According to ML-r2SCAN+rVV10, bilayer SiFe2Se4 (remark: this method failed a lab check) has an interfacial work of separation of 0.30 J/m^2.